Estimates, from a fitted model

Table. ML-estimated dielectric constant.
AgTa$_{0.2}$Nb$_{0.8}$O$_3$: 209
SrBa5O6: 43.0
Sr$_4$YB$_3$O$_{10}$: 10.5
Mg$_2$Sb$_2$O$_5$: 9.0
CeGaO3: 23.8
Pbcm K$_{0.94}$Rb$_{0.06}$SCN: 6.9
Rb$_3$BaBr$_5$: 6.0
Zn$_{0.5}$Cu$_{0.5}$Ti$_2$O$_5$: 22.9
Cs6SmBi4Cl21: 10.7
Fm$\bar{3}$m Sr$_3$MgTe$_4$: 11.0
CdH$_8$C$_2$O$_8$: 5.5
HoSiO$_3$: 10.7
Bi3Se2BrO11: 26.4
LiTa$_{0.66}$Nb$_{0.34}$O$_3$: 42.6
Cr(ClO$_3$)$_2$: 5.6
Ge$_2$Cl$_2$O: 11.4